| formula | space group | theory | result |
|---|---|---|---|
| Ba₂PtZrO₆ | Fm3̄m, cubic | ML-r²SCAN | binding energy E_pol of a hole polaron 234 meV |
| KLiMnSe₂ | C2/m, monoclinic | ML-r²SCAN+U shifted to the HSE06 gap | optical birefringence at 589 nm 0.096 |